ML estimates for possibly hypothetical materials (not simulated directly):

Formula	Space group	System	Method	Lattice thermal diffusivity [mm²/s]
orthorhombic Sr₃Ti₄Si₂C₃Se₆O₁₅	P2₁2₁2₁, orthorhombic	300 K	ML-DFT-r2SCAN	0.5